Rough figures, taken from calculations and perturbed at random.

For the point defect C<sub>N</sub> in beta-Si<sub>3</sub>N<sub>4</sub>, approximate PBE0 gives the charge-state transition level (+/0) referenced to the VBM as about 1.17 eV.
Method: approximate PBE0; property: charge-state transition level (+/2-) referenced to the VBM; structure: a vacancy of O next to a vacancy of Si in ZrSiO4 (I41/amd) (remark: the host may rearrange around v_O–v_Si(+1); v_O–v_Si can rearrange into a lower defect); value: 2.96 eV.
Going by approximate HSE, the acceptor ionization energy (0/-) for the point defect H<sub>i</sub> in cubic BAs should be 0.83 eV.
With approximate HSE, the charge-state transition level (3+/2+) referenced to the VBM for the Sn<sub>In</sub>–Mo<sub>In</sub> pair in bixbyite In<sub>2</sub>O<sub>3</sub> is about 1.64 eV.
At the approximate r²SCAN level, the charge-state transition level (2-/3-) referenced to the VBM for the Li<sub>Ga</sub>–Be<sub>Ga</sub> pair in beta-Ga<sub>2</sub>O<sub>3</sub> (C2/m) is about 1.68 eV.
